- YTaO₄ (space group C2/c), Mg incorporated on the Y sublattice, in the growth that favours it most: ML-r²SCAN with HSE06 band edges (remark: further charges may be stable) formation energy with Fermi level in mid gap 0.56 eV
- PtSc₆O₁₂ (space group R-3), migration of the Pt interstitial, path: the easiest: ML-r²SCAN on a learned potential's paths migration barrier 1.30 eV
- Cr₂O₃ (01-12)/hexagonal MoTe₂ (0001) heterojunction: ML-r²SCAN+rVV10 with HSE06 band edges valence offset (film less substrate) -1.53 eV
- Li₂Sb₇Te₁₂ (space group C2/m), (001) face: ML-r2SCAN work function 5.19 eV
- Rb₂Pd₃Se₄ (space group Fddd): ML-r²SCAN+rVV10 (remark: without LO-TO splitting) highest zone-center phonon frequency 252 cm-1
- AgZnBSe₃ (space group I-42d): ML-r²SCAN+rVV10 bulk modulus 74 GPa
- Zn₀.₃₁₂₅Cd₀.₁₂₅Mg₀.₅₆₂₅S₀.₄₃₇₅Se₀.₅₆₂₅–AlAsP (P content 50%) heterointerface (substrate: GaAs(001)): ML-HSE06 with spin–orbit coupling (remark: this method failed a lab check) electron barrier from the first layer into the second -0.13 eV
- Hf2Mg12ZrN12 (space group Ama2): ML-HSE06 electronic permittivity 5.20